Estimates for ideal, clean interfaces

ML-predicted r2SCAN+rVV10 gives the cubic Ti2C (100)/tetragonal GeO2 (100) interface (remark: this method failed a lab check: work of separation) a W_sep of 3.1 J m-2.
ML-predicted r2SCAN+rVV10 gives the rhombohedral CdCl2 (0001)/monoclinic LuTaO4 (010) interface a W_sep of 0.27 J m-2.